Properties predicted by machine learning for possibly hypothetical materials (not simulated directly):

Hf3Cu4Pb2Se4S8 (space group Cm) by ML-r2SCAN+rVV10 -> bulk modulus B 49.6 GPa
amorphous hafnium oxide covered by Pt<sub>3</sub>Nb, with 2 interfacial O atoms per nm² by ML-r2SCAN (remark: a learned potential made the glass) -> unrelaxed work of separation 3.01 J m⁻²
W(110) on La2O3(0001) (A-type sesquioxide structure) by ML-r2SCAN+rVV10 (remark: this method failed a lab check) -> interface separation energy 1.62 J m⁻²
rubidium tungsten nitride Rb<sub>3</sub>W<sub>2</sub>N<sub>5</sub> (space group No. 80) by ML-r2SCAN+rVV10 -> bulk modulus B 41.5 GPa
junction between β-AlIn<sub>x</sub>Sc<sub>1−x</sub>O<sub>3</sub> (x = 0.25) and β-(Al<sub>x</sub>Ga<sub>1−x</sub>)<sub>2</sub>O<sub>3</sub> (x = 0.375), coherently strained to (−201)-oriented β-AlGaO<sub>3</sub> by an ML model of a dielectric-dependent hybrid + spin-orbit coupling (remark: this method failed a lab check) -> barrier height for electrons going from β-AlIn<sub>0.25</sub>Sc<sub>0.75</sub>O<sub>3</sub> to β-Al<sub>0.75</sub>Ga<sub>1.25</sub>O<sub>3</sub> -0.73 eV
calcium silicon zirconium hafnium oxide glass (Si/(Ca+Si+Zr+Hf) = 0.32, Zr/(Ca+Si+Zr+Hf) = 0.16, Hf/(Ca+Si+Zr+Hf) = 0.15) by ML-r2SCAN+rVV10 (remark: a learned potential made the glass) -> dens. 4.22 g/cm³
crystalline Nb3HfC4 on amorphous Al2O3 with 4.5 O/nm² between them by ML-r2SCAN (remark: a learned potential made the glass; this method failed a lab check) -> Φ<sub>m</sub>,eff 4.06 eV
tantalum triselenide (10-1)/hexagonal cadmium sulfide (10-10) contact by ML-r2SCAN+rVV10 with HSE06 band edges (remark: this method failed a lab check) -> Φ<sub>Bn</sub> 0.91 eV
lanthanum hafnium oxide La<sub>2</sub>HfO<sub>4</sub> (space group No. 62), N<sub>O</sub> by ML-r2SCAN with HSE06 band edges (remark: further charges may be stable) -> (0/-1) acceptor level above the valence band 0.17 eV
cadmium telluride (110)–niobium digermanide interface by ML-r2SCAN -> interfacial energy per unit area (γ<sub>int</sub>) 1.24 J m⁻²
LaMgPd2In4 (space group Amm2), (110) surface by ML-r2SCAN -> surface energy 0.92 J m⁻²
Ti<sub>5</sub>Mn<sub>6</sub>V<sub>5</sub>Cr<sub>6</sub>N<sub>2</sub> (space group No. 2) by ML-r2SCAN -> G 96 GPa
TeSnO4 (space group P-3m1), temperature: 300 by ML-r2SCAN+rVV10 -> isotopically pure average lattice thermal conductivity at 300 K (r2SCAN, BTE) 7.7 W/m-K
TmIn<sub>3</sub>(110)/germanium(100) contact by ML-r2SCAN+rVV10 with HSE06 band edges (remark: this method failed a lab check; 4f levels left out) -> Φ<sub>Bn</sub> 0.57 eV
Fd-3m PrPt2(111) on P42/mnm NiO2(100) by ML-r2SCAN+rVV10 (remark: this method failed a lab check) -> work of separation per unit area 4.98 J m⁻²
intermetallic Co<sub>2</sub>IrPd<sub>7</sub>Pt (space group No. 160) by ML-r2SCAN -> plasma frequency 4.92 eV
LaYO<sub>2</sub>Te (space group No. 63) by ML-r2SCAN -> conduction-band effective mass 1.21 m_0
silicon boron germanium strontium oxide glass (B/(Si+B+Ge+Sr) = 0.24, Ge/(Si+B+Ge+Sr) = 0.14, Sr/(Si+B+Ge+Sr) = 0.1) by ML-r2SCAN+rVV10 (remark: a learned potential made the glass) -> energy of formation -2.72 eV/atom
P-6m2 GaSe(0001) on Fm-3m PbSe(111) by ML-r2SCAN+rVV10 with HSE06 band edges -> barrier height for holes going from GaSe to PbSe -1.32 eV
In<sub>3</sub>HgPPd<sub>3</sub>S<sub>4</sub>(1 1 0) (space group No. 25) by ML-r2SCAN+rVV10 -> surface energy 0.72 J m⁻²
U<sub>4</sub>Ga<sub>12</sub>TeSe<sub>3</sub>S<sub>12</sub> (space group No. 156), As<sub>S</sub> by ML-HSE06 (remark: further charges may be stable) -> (+1/0) donor level above the valence band 0.07 eV
selenium(10-10)/lithium sulfide (111) stack, lattice match 2 by ML-r2SCAN+rVV10 with HSE06 band edges -> barrier height for holes going from Se to Li<sub>2</sub>S 0.19 eV
Zn0.8125Cd0.1875S0.625Se0.375/MgS0.9375Te0.0625 on Ge(110) by ML-HSE06 + spin-orbit coupling (remark: this method failed a lab check) -> barrier height for holes going from Zn<sub>0.8125</sub>Cd<sub>0.1875</sub>S<sub>0.625</sub>Se<sub>0.375</sub> to MgS<sub>0.9375</sub>Te<sub>0.0625</sub> 0.52 eV
S-Ge-Se-As-Sb glass (18 at.% Ge, 8 at.% Se, 5 at.% As and 3 at.% Sb, balance S) by ML-HSE06 (remark: a learned potential made the glass) -> predicted band gap (tail states excluded) 2.90 eV